Sulfur-site mercury (HgS) in NbS$_{3}$ (niobium trisulfide) (P$\bar{1}$, triclinic) was studied in ML-HSE (remark: further charges may be stable), where its transition level ε(0/−) measured from the VBM equals 0.88 eV. Within ML-HSE, N on Te's site in Cu2HgSiTe2Se2 (C2) (remark: further charges may be stable) is found to have a transition level ε(0/−) measured from the VBM of 0.02 eV. Within ML-HSE, tin-site gallium (GaSn) in beta-tin tetraborate (remark: further charges may be stable) is found to have a transition level ε(0/−) measured from the VBM of 2.22 eV. Within ML-DD-RSH-CAM, Cl vacancy in Tl2ZrI5Cl (I4mm) (remark: further charges may be stable) is found to have a transition level ε(0/−) measured from the VBM of 2.67 eV.